## BeAu deposited on AlN(10-10)
ML-r²SCAN results
interfacial energy per unit area (γ_int): 1.43 J/m^2

## SnP3 deposited on GaN(000-1)
ML-r²SCAN results
interfacial energy per unit area (γ_int): 1.26 J/m^2

## CaPb3 deposited on BP(001)
ML-r²SCAN results
interfacial energy per unit area (γ_int): 0.54 J/m^2

## VP4 on Ge(111)
ML-r²SCAN results
interfacial energy per unit area (γ_int): 0.99 J/m^2